Neural-network predictions for known or invented materials (not simulated directly):

Formula; Method; Band offset VBM(LaSeF) − VBM(SrGeTeO6) [eV]
LaSeF(10-10) (P6_3/mmc)/SrGeTeO6(11-22) (P312); ML-r2SCAN+rVV10 with HSE06 band edges; 2.8